Estimates for ideal, clean interfaces

Pmmn Cu₃Al(100) deposited on P6₃/mmc Cd(10-10) | surrogate r²SCAN+rVV10 | work per unit area to separate the interface into two free surfaces: 1.9 J m⁻²
Pm-3m Ba₃SnO(100) deposited on P-4m2 AlGaAs₂(112) [zincblende (110)] | surrogate r²SCAN+rVV10 (remark: this method failed a lab check: work of separation) | work per unit area to separate the interface into two free surfaces: 1.3 J m⁻²